Estimated by a model fitted to DFT

At the ML-estimated DFT (r2SCAN) level, Pd diffusing interstitially in zircon-type HfSiO₄ (I4₁/amd) (singly positive) shows a migration barrier of 0.5 eV.

At the surrogate hybrid DFT (HSE06) level, N on O's site next to interstitial Co in HfZrO4 (Pc) (an ordered alloy) shows a binding energy for N_O× + Coᵢ•• -> (N_O-Coᵢ)•• (energy released on pairing) of 1.01 eV.

According to ML-estimated DFT (r2SCAN), P migration by the interstitial mechanism in Al2O3 (C2/m) (θ-phase, charge +3) has a migration barrier of 1.88 eV.

According to ML-predicted hybrid DFT (HSE06), a Fe-for-Al substitution next to a S-for-N substitution (Fe_Al–S_N) in AlN (remark: shallow levels aren't counted) has a trap level E_t − E_v (1-/0) of 5.57 eV.

At the estimated hybrid DFT (HSE06) level, a N-for-O substitution next to C at an interstitial site (N_O–Cᵢ) in cassiterite (SnO₂) shows a binding energy for neutral pair from neutral constituents (energy released on pairing) of 2.35 eV.

At the surrogate hybrid DFT (HSE06) level, a Mg-for-Ga substitution next to Cl at an interstitial site (Mg_Ga–Clᵢ) in beta-Ga₂O₃ (C2/m) (remark: shallow levels aren't counted) shows a trap level E_t − E_v (1-/0) of 3.25 eV.

At the surrogate hybrid DFT (HSE06) level, a Zr-for-Ga substitution next to F at an interstitial site (Zr_Ga–Fᵢ) in GaN shows a binding energy for Zr_Ga• + Fᵢ• -> (Zr_Ga-Fᵢ)•• (energy released on pairing) of 0.04 eV.

According to estimated hybrid DFT (HSE06), a Sc-for-Zn substitution next to a Sn-for-Zn substitution (Sc_Zn–Sn_Zn) in ZnO has a binding energy for Sc_Zn• + Sn_Zn•• -> (Sc_Zn-Sn_Zn)••• (energy released on pairing) of -0.84 eV.

According to estimated hybrid DFT (HSE06), an Al-for-Zn substitution next to a Ta-for-Zn substitution (Al_Zn–Ta_Zn) in ZnTe has a binding energy for Al_Zn• + Ta_Zn• -> (Al_Zn-Ta_Zn)•• (energy released on pairing) of -0.18 eV.

At the estimated hybrid DFT (HSE06) level, a substitutional P impurity next to Cl at an interstitial site (P_Ge–Clᵢ) in Ge shows a binding energy for E_F at the CBM (energy released on pairing) of 0.68 eV.

At the surrogate hybrid DFT (HSE06) level, C on Si's site next to Zr on Si's site in beta-Si3N4 (P63/m) shows a binding energy for C_Si′ + Zr_Si× -> (C_Si-Zr_Si)′ (energy released on pairing) of 1.49 eV.

According to surrogate hybrid DFT (HSE06), a Mo-for-Ce substitution next to Na at an interstitial site (Mo_Ce–Naᵢ) in ceria (CeO₂) has a binding energy for Mo_Ce′ + Naᵢ• -> (Mo_Ce-Naᵢ)× (energy released on pairing) of 0.47 eV.